{"formula": "Pd(001) on KCl(110) (rock salt structure)", "xc": "ML-r2SCAN+rVV10 with HSE06 band edges", "electron barrier [eV]": 2.8}
{"formula": "Ir(111) on LiYF4(112) (scheelite structure)", "xc": "ML-r2SCAN+rVV10 with HSE06 band edges", "electron barrier [eV]": 4.9}
{"formula": "Al(111)/Y2O3(110)", "xc": "ML-r2SCAN+rVV10 with HSE06 band edges", "electron barrier [eV]": 1.5}
{"formula": "Zr(0001)/corundum-type In2O3(01−12)", "xc": "ML-r2SCAN+rVV10 with HSE06 band edges", "electron barrier [eV]": -0.6}
{"formula": "W(110)/BaF2(110)", "xc": "ML-r2SCAN+rVV10 with HSE06 band edges", "electron barrier [eV]": 2.9}
{"formula": "CuZn(110)/corundum-type Al2O3(01−12)", "xc": "ML-r2SCAN+rVV10 with HSE06 band edges", "electron barrier [eV]": 4.0}
{"formula": "Ni(001)/CaF2(111)", "xc": "ML-r2SCAN+rVV10 with HSE06 band edges", "electron barrier [eV]": 3.7}
{"formula": "Rh(001) on MgTiO3(10−14) (ilmenite structure)", "xc": "ML-r2SCAN+rVV10 with HSE06 band edges", "electron barrier [eV]": 1.5}
{"formula": "Cr(110) on B2O3(01−11) (trigonal boria structure)", "xc": "ML-r2SCAN+rVV10 with HSE06 band edges", "electron barrier [eV]": 3.2}
{"formula": "Ga(010)/YVO4(100)", "xc": "ML-r2SCAN+rVV10 with HSE06 band edges", "electron barrier [eV]": 0.3}
{"formula": "Pd(001) on SiC(110) (zinc blende structure)", "xc": "ML-r2SCAN+rVV10 with HSE06 band edges", "electron barrier [eV]": 0.9}
{"formula": "Be(0001) on Sr-ended SrZrO3(101) (orthorhombic perovskite structure)", "xc": "ML-r2SCAN+rVV10 with HSE06 band edges", "electron barrier [eV]": 1.8}
{"formula": "Li(110)/AlPO4(10−12)", "xc": "ML-r2SCAN+rVV10 with HSE06 band edges", "electron barrier [eV]": 1.7}
{"formula": "TiN(001)/bixbyite-type In2O3(110)", "xc": "ML-r2SCAN+rVV10 with HSE06 band edges", "electron barrier [eV]": -0.5}
{"formula": "Au(001) on TiO2-ended SrTiO3(001) (cubic perovskite structure)", "xc": "ML-r2SCAN+rVV10 with HSE06 band edges", "electron barrier [eV]": 0.7}
{"formula": "V(110)/zinc blende-type BN(110)", "xc": "ML-r2SCAN+rVV10 with HSE06 band edges", "electron barrier [eV]": 3.2}